Estimates, from a fitted model

# ML-estimated Debye temperature θ_D [K]; ML-estimated highest optical phonon frequency [cm-1]; ML-estimated heat of formation [eV/atom]
N2GdCo is 418 712 -0.91
Ta0.93Zr0.07 is 258 200 -0.03
Eu0.49Sr0.51Pd3P is 217 329 -0.87
SrCu2As1.51Sb0.49 is 232 202 -0.57
K0.57Na0.38Ni1.86Te2 is 168 249 -0.45
Fe0.7Cu0.3 is 370 293 0.09
CPd2Sn [I4/mmm, No. 139] is 262 669 -0.10
NiS1.8Se0.2 is 401 459 -0.42
MnSiRu is 460 411 -0.50
BaY2Ni0.85Mg0.15O5 is 398 771 -3.15
BaAgN is 210 523 -0.37
Mo5P1.65B1.35 is 477 586 -0.45
LaGe3 is 288 204 -0.58
GaHoGe is 292 239 -0.69
AlSb0.85As0.15 is 305 352 -0.31
EuBi2Pd2 is 141 165 -0.68
Ni6W6N is 413 475 -0.12
LaBi0.95As0.05SSeO is 217 462 -1.86
Nb3Pt7 is 318 189 -0.63
Li2SrSn is 281 319 -0.53
Nb2FeV6O21 is 423 979 -2.42
Fe0.9Rh1.1 is 355 238 -0.14
ScPt4Au [F-43m, No. 216] is 256 260 -0.62
YSiPt is 303 337 -1.22
As6Cd4Ni7 is 249 254 -0.25
IrHf [P63/mmc] is 242 138 -0.97
Gd7HgBW6 is 214 308 -0.07
V0.06Ti0.94 is 362 266 0.00
NbTaTiVHf is 224 274 -0.06
YbH3 is 347 1538 -0.51
Ge3.12Ta20.4Si0.78Ru5.7 is 314 314 -0.35
TaP3 is 468 494 -0.58